Estimates, from a fitted model

ML-estimated band gap energy [electronvolts]
CsPbBr1.4Cl1.6 (#62) 2.6
La2GdBrO4 5.0
Zn2Dy3Sb3O14 4.2
AgAs2 (P21/c) 0.75
Rb0.5K1.5ZnSe2 3.2
PdSc6.6Fe0.4Br12 1.0
Tb2ZrCo3S8 0.70
B16Cd2.96Cu0.04K2O28 4.1
KYSnS4 (P21) 2.6
Tb2H12N3Cl3O15 4.4
Ba2BiO4 0.65
K2NaI3 5.6
Co0.98Cr0.02SbS 0.45
Nd4Te3S4 1.3
Ag1.75Dy0.15InSb5.6Se11 0.9
PdCo2OsO6 0.69
Na0.6Cs1.4Te 2.9
Cu2Se3O8 2.9
GaAs0.69P0.31 1.8
SnIn6Te10 0.9
Cu0.92Al0.9Se2.08 2.6
Ru0.5Fe0.5Ge 0.06
Sr1.8Eu0.2HoNbO6 (#14) 3.1
Si(SeO3)2 (#14) 5.7